formula  functional  remark  φBn [eV]
Fm-3m palladium (110)/Imma Ca3GeO (121) interface  ML-r²SCAN+rVV10 with HSE06 band edges  this method failed a lab check  0.85
Pm-3m TiIr3 (100)/Pm-3m barium stannate (110) interface  ML-r²SCAN+rVV10 with HSE06 band edges  this method failed a lab check  -0.52